ML-r2SCAN+rVV10 gives monolayer α-In2Se3 (octahedral In down) on Cu(100) an unrelaxed work of separation W_sep of 1.6 J/m^2.
ML-r2SCAN+rVV10 predicts that a rhodium ditelluride contact to 1L titanium trisulfide has an unrelaxed work of separation W_sep of 0.3 J/m^2.
ML-r2SCAN+rVV10 gives a lead (110) contact to 1L MoSi2N4 an unrelaxed work of separation W_sep of 0.3 J/m^2.
ML-r2SCAN+rVV10 predicts that monolayer BiOI on Ni(111) has an unrelaxed work of separation W_sep of 0.7 J/m^2.
ML-r2SCAN+rVV10 gives a titanium ditelluride contact to 1L gallium telluride an unrelaxed work of separation W_sep of 0.2 J/m^2.
ML-r2SCAN+rVV10 gives a cobalt disilicide (110) contact to 1L molybdenum diselenide an unrelaxed work of separation W_sep of 0.7 J/m^2.
ML-r2SCAN+rVV10 gives a zirconium ditelluride contact to 1L zirconium nitride chloride an unrelaxed work of separation W_sep of 0.2 J/m^2.
ML-r2SCAN+rVV10 predicts that a HfSiS contact to 1L tungsten diselenide has an unrelaxed work of separation W_sep of 0.3 J/m^2.
ML-r2SCAN+rVV10 gives a silver (111) contact to 1L tungsten disulfide an unrelaxed work of separation W_sep of 0.6 J/m^2.
ML-r2SCAN+rVV10 predicts that a cobalt (10-10) contact to 1L molybdenum disulfide has an unrelaxed work of separation W_sep of 1.4 J/m^2.
ML-r2SCAN+rVV10 gives a ruthenium (0001) contact to 1L tin disulfide an unrelaxed work of separation W_sep of 6.3 J/m^2.
ML-r2SCAN+rVV10 predicts that a titanium nitride (100) contact to 1L tungsten diselenide has an unrelaxed work of separation W_sep of 0.6 J/m^2.
ML-r2SCAN+rVV10 gives monolayer GaSe on Nb2CS2 an unrelaxed work of separation W_sep of 0.3 J/m^2.
ML-r2SCAN+rVV10 predicts that a platinum (110) contact to 1L zirconium trisulfide has an unrelaxed work of separation W_sep of 2.3 J/m^2.
ML-r2SCAN+rVV10 gives monolayer PdSe2 on Fe(110) an unrelaxed work of separation W_sep of 3.8 J/m^2.
ML-r2SCAN+rVV10 gives a 1T-TaSe2 contact to 1L germanium monosulfide an unrelaxed work of separation W_sep of 0.3 J/m^2.
ML-r2SCAN+rVV10 gives monolayer PtSe2 on NiSi2(110) an unrelaxed work of separation W_sep of 0.5 J/m^2.
ML-r2SCAN+rVV10 gives monolayer MoSSe (S side down) on Rh(110) an unrelaxed work of separation W_sep of 1.8 J/m^2.
ML-r2SCAN+rVV10 predicts that a tin (101) contact to 1L bismuth oxybromide has an unrelaxed work of separation W_sep of 0.3 J/m^2.
ML-r2SCAN+rVV10 gives monolayer GaS on Mo(111) an unrelaxed work of separation W_sep of 2.6 J/m^2.
ML-r2SCAN+rVV10 predicts that monolayer SnSe on RuAl(110) has an unrelaxed work of separation W_sep of 2.7 J/m^2.
ML-r2SCAN+rVV10 gives an iridium (100) contact to 1L molybdenum diselenide an unrelaxed work of separation W_sep of 1.5 J/m^2.
ML-r2SCAN+rVV10 predicts that a nickel monoaluminide (110) contact to 1L palladium disulfide has an unrelaxed work of separation W_sep of 1.7 J/m^2.
ML-r2SCAN+rVV10 predicts that a lead (100) contact to 1L WSi2N4 has an unrelaxed work of separation W_sep of 0.3 J/m^2.
ML-r2SCAN+rVV10 predicts that a Ti3C2Cl2 contact to 1L gallium selenide has an unrelaxed work of separation W_sep of 0.2 J/m^2.
ML-r2SCAN+rVV10 gives a nickel ditelluride contact to 1L MoSSe (S side down) an unrelaxed work of separation W_sep of 0.3 J/m^2.
ML-r2SCAN+rVV10 gives an antimony (01-12) contact to 1L zirconium trisulfide an unrelaxed work of separation W_sep of 0.3 J/m^2.
ML-r2SCAN+rVV10 predicts that an arsenic (01-12) contact to 1L bismuth oxyiodide has an unrelaxed work of separation W_sep of 0.3 J/m^2.
ML-r2SCAN+rVV10 gives a palladium (111) contact to 1L α-In2Se3 (octahedral indium down) an unrelaxed work of separation W_sep of 1.6 J/m^2.
ML-r2SCAN+rVV10 gives a rhodium ditelluride contact to 1L hafnium diselenide an unrelaxed work of separation W_sep of 0.3 J/m^2.
ML-r2SCAN+rVV10 gives a titanium carbide (100) contact to 1L gallium telluride an unrelaxed work of separation W_sep of 0.4 J/m^2.
ML-r2SCAN+rVV10 predicts that monolayer GeS on Sb(0001) has an unrelaxed work of separation W_sep of 0.3 J/m^2.